Output of a DFT surrogate for real and hypothetical materials (not first-principles results)

Crystal	Space group	Case	Theory	Remark	Result
Nb–Sb–Se glass (25 at.% Nb, 21 at.% Sb and 54 at.% Se)	-	-	ML-r²SCAN+rVV10	a learned potential made the glass	E 35.4 GPa
Cu2SbPb3Au2	I4mm	-	ML-r²SCAN+rVV10	-	predicted electronic band gap 0.00 eV
barium lanthanum scandium oxide (BaLa2Sc2O7)	P4_2/mnm	K_Ba defect	ML-DD-RSH-CAM	further charges may be stable	(−1/0) acceptor level above the valence band 1.44 eV
ordered Sb2Te2.25S0.75	P-1	-	ML-r²SCAN+rVV10	-	electron effective mass 0.261 mₑ
scheelite-type BaWO4(101) with an Os(0001) overlayer	-	-	ML-r²SCAN+rVV10 with HSE06 band edges	-	n-type SBH 2.52 eV
MgAu8Ga2 intermetallic	P-1	-	ML-r2SCAN	-	rigidity modulus 20.8 GPa
In2GeSe	I-42d	interstitial H	ML-HSE06	further charges may be stable	(0/+1) donor level above the valence band 0.48 eV
Th2AgTe3IrF8	C2/m	-	ML-r2SCAN	-	predicted electronic band gap 0.38 eV
mullite-type Bi2Al4O9	-	Pb_Bi defect, at the chemical potential limit most favorable to the defect	ML-r²SCAN with HSE06 band edges	further charges may be stable	formation energy (EF = Eg/2) 0.34 eV
Ca3Au4Sn intermetallic	R-3m	-	ML-r2SCAN	-	αV/3 at 300 K 22.1 ×10⁻⁶ K⁻¹
tetragonal NbP(001) on a rhombohedral GeTe(11-20) substrate	-	-	ML-r²SCAN+rVV10	this method failed a lab check	work of separation 2.88 J/m^2
HfZn2/CdSe(0001) Schottky junction	-	-	ML-r²SCAN with HSE06 band edges	this method failed a lab check	n-type SBH -0.49 eV